Neural-network predictions (not simulated directly)

amorphous Si28.8Ca3.6Zn3.2O64.4 | ML-r2SCAN+rVV10 (remark: a learned potential made the glass) | energy of formation -2.92 eV per atom
amorphous Ge47As22Se31 | ML-r2SCAN+rVV10 (remark: a learned potential made the glass) | energy of formation -0.01 eV per atom
amorphous calcium-carbon-hydrogen (45 at.% Ca, 7 at.% C and 48 at.% H, 1.875 g/cm3) | ML-r2SCAN+rVV10 (remark: a learned potential made the glass) | energy of formation -0.61 eV per atom
amorphous zirconium-selenium-sulfur (15 at.% Zr, 28 at.% Se and 57 at.% S) | ML-r2SCAN+rVV10 (remark: a learned potential made the glass) | energy of formation -0.40 eV per atom
amorphous zirconium-nickel-silicon-boron (54 at.% Zr, 16 at.% Ni, 19 at.% Si and 11 at.% B) | ML-r2SCAN (remark: a learned potential made the glass) | energy of formation -0.47 eV per atom
amorphous Zr2MoB | ML-r2SCAN (remark: a learned potential made the glass) | energy of formation -0.11 eV per atom
amorphous Fe52Si48 oxynitride with 8% N | ML-r2SCAN+rVV10 (remark: a learned potential made the glass) | energy of formation -2.41 eV per atom
amorphous silicon-antimony-tellurium (10 at.% Si, 79 at.% Sb and 11 at.% Te) | ML-r2SCAN+rVV10 (remark: a learned potential made the glass) | energy of formation 0.12 eV per atom
amorphous Si18Ge8.7Zr6.7O66.7 | ML-r2SCAN+rVV10 (remark: a learned potential made the glass) | energy of formation -2.75 eV per atom
amorphous hafnium-boron-phosphorus (13 at.% Hf, 16 at.% B and 71 at.% P) | ML-r2SCAN (remark: a learned potential made the glass) | energy of formation -0.30 eV per atom
amorphous zirconium-titanium-silicon (50 at.% Zr, 9 at.% Ti and 41 at.% Si) | ML-r2SCAN (remark: a learned potential made the glass) | energy of formation -0.61 eV per atom
amorphous Mo80Sc20 oxide | ML-r2SCAN+rVV10 (remark: a learned potential made the glass) | energy of formation -2.53 eV per atom